Machine-learning estimates, not calculations

ML-estimated r²SCAN+rVV10 gives P6̄m2 WC (112̄0) deposited on P3̄1m CdAs₂O₆ (101̄2) (remark: this method failed a lab check: work of separation) a work of separation W_sep of 2.3 J/m^2. ML-estimated r²SCAN+rVV10 predicts that R3̄m CuAlO₂ (011̄2) deposited on P4/nmm LaOF (001) has a work of separation W_sep of 1.1 J/m^2. ML-estimated r²SCAN+rVV10 predicts that C2/c YNbO4(22-1) on Pnma YCuS2(100) has a work of separation W_sep of 1.1 J/m^2. ML-estimated r²SCAN+rVV10 predicts that Fm3̄m Au (111) deposited on Pm3̄n Nb₃Ge (111) has a work of separation W_sep of 3.4 J/m^2. ML-estimated r²SCAN+rVV10 predicts that Pm3̄n Mo₃Si (111) deposited on P6₃/mmc Pt₂Si₃ (0001) has a work of separation W_sep of 4.3 J/m^2. ML-estimated r²SCAN+rVV10 gives Pnma Ni₂Ge (001) deposited on Pnnm FeP₂ (010) (remark: this method failed a lab check: work of separation) a work of separation W_sep of 3.4 J/m^2. ML-estimated r²SCAN+rVV10 gives Fm3̄m Al (100) deposited on R3̄m Sr₃V₂O₈ (0001) (remark: this method failed a lab check: work of separation) a work of separation W_sep of 0.6 J/m^2. ML-estimated r²SCAN+rVV10 gives Im3̄m W (100) deposited on Pnma PtSi (011) a work of separation W_sep of 4.3 J/m^2. ML-estimated r²SCAN+rVV10 gives Cu(001) on WSi2(001) (molybdenum disilicide structure) (remark: this method has passed no lab check, and failed one on pairs that react) a work of separation W_sep of 3.4 J/m^2. ML-estimated r²SCAN+rVV10 gives P4/mmm PdHg(101) on P-3m1 Ho2O2Se(01-11) (remark: this method failed a lab check: work of separation) a work of separation W_sep of 0.8 J/m^2. ML-estimated r²SCAN+rVV10 predicts that P4/mmm CuAu (110) deposited on Pm3̄m ThRh₃ (100) has a work of separation W_sep of 3.5 J/m^2. ML-estimated r²SCAN+rVV10 predicts that a film of La (111) on NaCl (110) (remark: this method failed a lab check: a work of adhesion's change between two substrates) has a work of separation W_sep of 0.7 J/m^2.